# Predictions of a model fitted to DFT for possibly hypothetical materials

When layered LiNbO2(0001) grown on hexagonal Ti2AlC(0001) is calculated with ML-r²SCAN+rVV10 (remark: this method failed a lab check), the interfacial work of separation is 0.97 J m-2.
When cubic NaCl(100) grown on rhombohedral TlBiTe2(01-12), lattice match 3 is calculated with ML-r²SCAN+rVV10 (remark: this method failed a lab check), the interfacial work of separation is 0.21 J m-2.
When P63mc InN(0001)A on P4/nmm HfSiS(001) is calculated with ML-r²SCAN+rVV10 (remark: this method failed a lab check), the interfacial work of separation is 1.40 J m-2.
When fcc Au(111) grown on cubic LaAlO3(110), lattice match 3 is calculated with ML-r²SCAN+rVV10 (remark: this method failed a lab check), the interfacial work of separation is 0.84 J m-2.
When P-31m CdAs2O6(10-10) on Fd-3m Ge(111) is calculated with ML-r²SCAN+rVV10 (remark: this method failed a lab check), the interfacial work of separation is 1.71 J m-2.
We ran ML-r²SCAN+rVV10 on Fm-3m LiCl(100) on Pnma SrCaSi(001) (remark: this method failed a lab check) and found that its interfacial work of separation is 0.42 J m-2.
We ran ML-r²SCAN+rVV10 on Pm-3m TiIr3(110) on Imma MgB7(001) (remark: this method failed a lab check) and found that its interfacial work of separation is 4.12 J m-2.
We ran ML-r²SCAN+rVV10 on Pa-3 PdAs2(100) on P43212 SiO2(001) (remark: this method failed a lab check) and found that its interfacial work of separation is 1.27 J m-2.